TiNb4Te2Pt6 (No. 194) by ML-PBEsol → DOS at E_F 0.75 per eV per atom
Ni14IrSi (No. 38) by ML-r2SCAN → DOS at E_F 1.11 per eV per atom